Rough figures, taken from calculations and perturbed at random

| Crystal | Space group | System | Functional | Remark | Result |
|---|---|---|---|---|---|
| m-zirconia | - | pair made of a Sr substitutional on Zr and H in an interstitial position | approximate hybrid DFT (HSE06) | - | association energy for Sr_Zr′′ + H_i^{•} ⇌ (Sr_Zr–H_i)′ (energy cost of separating the pair) 0.79 eV |
| carbon (C) | No. 227 | Ge-vacancy complex | approximate hybrid DFT (HSE06) | - | association energy for Ge_C^{×} + V_C^{•} ⇌ (Ge_C–V_C)^{•} (energy cost of separating the pair) 5.48 eV |
| 2H-tungsten disulfide | No. 194 | pair made of a N substitutional on S and a N substitutional on S | approximate hybrid DFT (HSE06) | N_S–N_S(-2) has its parts in two layers | association energy for n-type limit, EF = Ec (energy cost of separating the pair) 0.02 eV |
| disilicon dinitride oxide (Si2N2O) | No. 36 | pair made of a N monovacancy and H in an interstitial position | approximate hybrid DFT (HSE06) | v_N–H_i can rearrange into a lower defect; v_N can rearrange into a lower defect | association energy for V_N^{•} + H_i^{•} ⇌ (V_N–H_i)^{••} (energy cost of separating the pair) -0.36 eV |
| wurtzite ZnO | P63mc | Ag on Zn's site next to Mg on Zn's site | approximate hybrid DFT (HSE06) | - | association energy for n-type limit, EF = Ec (energy cost of separating the pair) -0.34 eV |
| 2H-tungsten diselenide | No. 194 | pair made of a Cl substitutional on Se and a Mo substitutional on W | approximate hybrid DFT (HSE06) | - | association energy for neutral defects (energy cost of separating the pair) -0.25 eV |
| CuAu-I ordered InGaAs2 | - | pair made of a S substitutional on As and a Si substitutional on Ga, ordered alloy | approximate hybrid DFT (HSE06) | - | association energy for p-type limit, EF = Ev (energy cost of separating the pair) -0.41 eV |
| wurtzite aluminum nitride | No. 186 | pair made of an O substitutional on N and an Y substitutional on Al | approximate hybrid DFT (HSE06) | - | association energy for EF = Ev + Eg/2 (energy cost of separating the pair) 0.36 eV |